Calculated results with some random noise added

| compound | space group | case | functional | remark | transition level above valence band (+2/0) [eV] |
|---|---|---|---|---|---|
| α-quartz SiO2 | P3221 | Hf on Si's site next to a vacancy of O | approximate hybrid DFT (HSE06) | Hf_Si–v_O(+2) may not be converged | 2.9 |